Machine-learning estimates, not calculations

{"compound": "AuZn(100) on top of MgAl2O4(110)", "method": "surrogate r2SCAN+rVV10", "remark": "this method failed a lab check: work of separation", "interfacial work of separation [J/m^2]": 1.25}
{"compound": "Im-3m W(100) on P-4m2 AlGaAs2(100) [zincblende (110)]", "method": "surrogate r2SCAN+rVV10", "remark": "this method failed a lab check: work of separation", "interfacial work of separation [J/m^2]": 3.46}
{"compound": "P-6m2 WN(10-10) on Pnma SnS(100)", "method": "surrogate r2SCAN+rVV10", "remark": "this method failed a lab check: work of separation", "interfacial work of separation [J/m^2]": 0.6}
{"compound": "Na2PtO2(011) on top of GaGeTe(0001)", "method": "surrogate r2SCAN+rVV10", "interfacial work of separation [J/m^2]": 0.39}
{"compound": "Na(100) on top of ZrAl3(001)", "method": "surrogate r2SCAN+rVV10", "interfacial work of separation [J/m^2]": 1.06}
{"compound": "cubic CsPbBr3(110) on top of LaInO3(001)", "method": "surrogate r2SCAN+rVV10", "interfacial work of separation [J/m^2]": 0.75}
{"compound": "Sc2C(0001) on top of Nd(0001)", "method": "surrogate r2SCAN+rVV10", "interfacial work of separation [J/m^2]": 2.12}
{"compound": "Ti3B4(001) on top of Ta3B2(110)", "method": "surrogate r2SCAN+rVV10", "interfacial work of separation [J/m^2]": 4.35}
{"compound": "TaSb2(10-1) on top of Li(110)", "method": "surrogate r2SCAN+rVV10", "interfacial work of separation [J/m^2]": 1.85}
{"compound": "Pm-3m MgPd(100) on R-3m Sb2Te3(0001)", "method": "surrogate r2SCAN+rVV10", "remark": "this method failed a lab check: work of separation", "interfacial work of separation [J/m^2]": 1.33}
{"compound": "MgWO4(−111)/Ag(111) interface", "method": "surrogate r2SCAN+rVV10", "remark": "this method failed a lab check: a work of adhesion's change between two substrates", "interfacial work of separation [J/m^2]": 0.52}
{"compound": "Fd-3m LuIr2(100) on I4/mmm Sr2TiO4(001)", "method": "surrogate r2SCAN+rVV10", "remark": "this method failed a lab check: work of separation", "interfacial work of separation [J/m^2]": 1.71}